Machine-learning estimates, not calculations

1. alpha-quartz silicon dioxide in #154, Na_Si-P_Si pair: surrogate hybrid DFT (HSE06) binding energy (positive if they attract) (between neutral defects) 6.48 eV
2. wurtzite aluminum nitride, Sn_Al-W_Al pair: surrogate hybrid DFT (HSE06) binding energy (positive if they attract) (Sn_Al(-1) + W_Al(-1) → Sn_Al–W_Al(-2)) 0.56 eV
3. HfO2 in Pca21, C on Hf's site next to P on Hf's site: surrogate hybrid DFT (HSE06) binding energy (positive if they attract) (C_Hf(+1) + P_Hf(+1) → C_Hf–P_Hf(+2)) 1.16 eV
4. quartz-type germania, F_O-Na_Ge pair: ML-predicted hybrid DFT (HSE06) binding energy (positive if they attract) (F_O(+1) + Na_Ge(+1) → F_O–Na_Ge(+2)) 1.24 eV
5. wurtzite gallium(III) nitride, B_Ga-Sr_Ga pair: estimated hybrid DFT (HSE06) binding energy (positive if they attract) (B_Ga(0) + Sr_Ga(0) → B_Ga–Sr_Ga(0)) 1.02 eV
6. corundum (aluminum oxide), P_Al-Fᵢ pair: surrogate hybrid DFT (HSE06) binding energy (positive if they attract) (P_Al(+2) + F_i(0) → P_Al–F_i(+2)) 0.16 eV
7. IGZO in #10, W_Zn-Feᵢ pair, modeled as an ordered alloy: ML-estimated hybrid DFT (HSE06) binding energy (positive if they attract) (W_Zn(+1) + Fe_i(0) → W_Zn–Fe_i(+1)) 0.43 eV
8. bixbyite indium(III) oxide in #206, Cd_In-W_In pair: ML-hybrid DFT (HSE06) binding energy (positive if they attract) (Cd_In(-1) + W_In(+3) → Cd_In–W_In(+2)) 1.37 eV
9. CuAu-type In₀.₅Ga₀.₅As, Sr_Ga-Beᵢ pair, modeled as an ordered alloy: surrogate hybrid DFT (HSE06) binding energy (positive if they attract) (between neutral defects) 1.52 eV